Task: estimate the ML-HSE result for AlCrB₂O₆ [R3].
Answer: high-frequency relative permittivity 3.55

Q: What does ML-r²SCAN give for GaRh₃Li [Cmcm]?
A: The modulus of elasticity in shear is 77 GPa.